Estimates, from a fitted model

# ML-estimated incompressibility [GPa]; ML-estimated heat of formation [eV per atom]
Fe1.7Mg0.3SiO4 = 148 -2.4
ScNi2BaAs3 = 72 -0.9
NaPNiO4 = 79 -2.2
GaKCO4 (#57) = 43.1 -2.0
AsFSrZn = 62 -2.0
B2Zn3Ge3O12 = 134 -2.1
Se2HAs = 15.0 -0.08
Ba2LiInGe2 = 37.3 -0.60
Eu0.95Ag0.05O = 107 -3.1
Li0.053Mn0.98Cu1.007Bi0.96 = 58 -0.01
NaBr0.9Cl0.1 (#225) = 21.2 -1.9
ZrGe (#225) = 126 -0.9
Na0.38Ca0.46Mg0.62Ti0.54Si2O6 = 117 -3.2
Zn2CdLiF7 = 78 -2.7
Ca4MgGeBi4O13 = 74 -2.2
Fe8TaZr3 = 168 -0.23
LiGaSi2Se6 = 32.8 -0.79
FeCsSi2O6 = 57 -2.7
Zn6AlGe5HO18 = 110 -2.0
BaRuSi3O9 = 88 -2.8
BaTiGe3S9 = 34.4 -1.0
K0.99Na0.01AlSiO4 = 58 -3.1
RbLaH2S2O9 = 43.1 -2.1
ordered NbAs0.5P0.5 = 191 -0.9
YMn0.25Pt0.75Si = 126 -1.1
RbPF6 (#148) = 12.3 -3.0
YHS = 92 -1.7
GaLiGe2O6 = 112 -2.1
Co2SbS2 = 104 -0.45
Pt0.1Au0.9 = 180 0.01
Zr3GeC2 = 177 -1.0
Zr1.2Ir2Sn1.8 = 173 -0.79